Estimated by a model fitted to DFT

Within ML-predicted HSE06 hybrid DFT, O-site S next to an interstitial Fe atom in bixbyite In2O3 is found to have a pair binding energy (S_O⁰ + Fe_i⁺ ⇌ (S_O–Fe_i)⁺, positive if bound) of 0.11 eV.
C on Ga's site next to W on Ga's site in wurtzite GaN [P63mc] was studied in ML-predicted HSE06 hybrid DFT, where its pair binding energy (neutral pair from neutral constituents, positive if bound) equals 1.04 eV.
Ga-site C next to As-site N in zinc blende GaAs was studied in ML-predicted HSE06 hybrid DFT, where its pair binding energy (neutral pair from neutral constituents, positive if bound) equals 0.37 eV.
Within ML-HSE06 hybrid DFT, Y-site Ge next to Y-site Ni in C-type Y2O3 is found to have a pair binding energy (Ge_Y²⁻ + Ni_Y²⁻ ⇌ (Ge_Y–Ni_Y)⁴⁻, positive if bound) of -0.01 eV.
Within estimated HSE06 hybrid DFT, Ga on B's site next to interstitial O in h-BN [P63/mmc] is found to have a pair binding energy (neutral pair from neutral constituents, positive if bound) of 0.39 eV.
Within surrogate HSE06 hybrid DFT, Ag on Zr's site next to interstitial vanadium (V, which isn't a vacancy) in monoclinic ZrO2 [P21/c] is found to have a pair binding energy (Ag_Zr³⁻ + vanadium_i²⁺ ⇌ (Ag_Zr–vanadium_i)⁻, positive if bound) of 2.12 eV.
Within ML-HSE06 hybrid DFT, F on O's site next to I on O's site in HfZrO4 [Pc] (an ordered alloy) is found to have a pair binding energy (F_O⁺ + I_O⁺ ⇌ (F_O–I_O)²⁺, positive if bound) of 0.14 eV.
Within surrogate HSE06 hybrid DFT, Sc-site Al next to Sc-site Na in cubic Sc2O3 [#206] is found to have a pair binding energy (Al_Sc⁰ + Na_Sc⁰ ⇌ (Al_Sc–Na_Sc)⁰, positive if bound) of 0.8 eV.
Within ML-predicted HSE06 hybrid DFT, Ca on Ge's site next to Si on Ge's site in α-quartz GeO2 [P3121] is found to have a pair binding energy (neutral pair from neutral constituents, positive if bound) of 0.57 eV.
N-site O next to Si-site Sc in β-Si3N4 was studied in ML-estimated HSE06 hybrid DFT, where its pair binding energy (O_N⁺ + Sc_Si⁻ ⇌ (O_N–Sc_Si)⁰, positive if bound) equals 1.61 eV.
Within ML-predicted HSE06 hybrid DFT, C on O's site next to Ca on Sn's site in rutile SnO2 [P42/mnm] is found to have a pair binding energy (neutral pair from neutral constituents, positive if bound) of 5.76 eV.
B-site Ti next to an interstitial Li atom in cubic BAs [#216] was studied in ML-predicted HSE06 hybrid DFT, where its pair binding energy (Ti_B⁰ + Li_i⁺ + e⁻ ⇌ (Ti_B–Li_i)⁰, positive if bound) equals 0.52 eV.
Within ML-estimated HSE06 hybrid DFT, Al-site Sn next to Al-site Ti in alpha-Al2O3 [#167] is found to have a pair binding energy (Sn_Al⁺ + Ti_Al⁺ ⇌ (Sn_Al–Ti_Al)²⁺, positive if bound) of -0.4 eV.
A N substitutional next to an interstitial Co atom in diamond (C) was studied in surrogate HSE06 hybrid DFT, where its pair binding energy (N_C⁺ + Co_i⁺ ⇌ (N_C–Co_i)²⁺, positive if bound) equals -1.23 eV.
Within estimated HSE06 hybrid DFT, Ca on W's site next to Na on W's site in 2H-WS2 [P63/mmc] is found to have a pair binding energy (neutral pair from neutral constituents, positive if bound) of 2.14 eV.
Hf-site K next to a Hf vacancy in monoclinic HfO2 was studied in ML-HSE06 hybrid DFT, where its pair binding energy (neutral pair from neutral constituents, positive if bound) equals 2.53 eV.
Li on Ga's site next to N on Sb's site in zinc-blende GaSb [F-43m] was studied in surrogate HSE06 hybrid DFT, where its pair binding energy (p-type limit, EF = Ev, positive if bound) equals 0.71 eV.
La-site Hf next to O-site S in hexagonal La2O3 was studied in surrogate HSE06 hybrid DFT, where its pair binding energy (Hf_La⁻ + S_O⁰ ⇌ (Hf_La–S_O)⁻, positive if bound) equals 0.8 eV.
Within ML-HSE06 hybrid DFT, Ga-site Mg next to Ga-site Y in zinc blende GaP [#216] is found to have a pair binding energy (neutral pair from neutral constituents, positive if bound) of 0 eV.
O-site S next to Zn-site Y in wurtzite ZnO was studied in ML-HSE06 hybrid DFT, where its pair binding energy (S_O⁰ + Y_Zn⁺ ⇌ (S_O–Y_Zn)⁺, positive if bound) equals -0.18 eV.
Ga on P's site next to interstitial Cu in zinc-blende InP [F-43m] was studied in ML-predicted HSE06 hybrid DFT, where its pair binding energy (Ga_P⁻ + Cu_i⁺ ⇌ (Ga_P–Cu_i)⁰, positive if bound) equals 0.65 eV.
A Sb substitutional next to an interstitial Be atom in Ge-I was studied in ML-predicted HSE06 hybrid DFT, where its pair binding energy (Sb_Ge⁺ + Be_i⁰ ⇌ (Sb_Ge–Be_i)⁺, positive if bound) equals 0.35 eV.
Within ML-estimated HSE06 hybrid DFT, La-site Sn next to an O vacancy in rhombohedral perovskite AlLaO3 is found to have a pair binding energy (Sn_La⁻ + V_O⁺ ⇌ (Sn_La–V_O)⁰, positive if bound) of 0.82 eV.
Within estimated HSE06 hybrid DFT, Si-site B next to Si-site Ge in hafnon (HfSiO4) is found to have a pair binding energy (neutral pair from neutral constituents, positive if bound) of 0.13 eV.